These calculated values have been blurred a little, so none is exact

With approximate HSE06, we obtain for a zirconium–oxygen divacancy in ZrSiO4 (I4_1/amd) (remark: v_Zr(-4) may not be converged) a pairing energy for Vac_O⁺² + Vac_Zr⁻⁴ → (Vac_O-Vac_Zr)⁻² (isolated defects minus complex) of 3.77 eV.